Machine-learning estimates for possibly hypothetical materials

[ML-r²SCAN with spin–orbit coupling] OsPS (P2₁/c, #14): SOC-corrected r2SCAN band gap = 1.04 eV